Surrogate-model predictions

Within ML-estimated HSE06, Lu at a Hf site next to a Hf_i interstitial in polar orthorhombic HfO2 [Pca21] (remark: shallow levels aren't counted) is found to have a transition level above valence band (-2/-3) of 5.42 eV.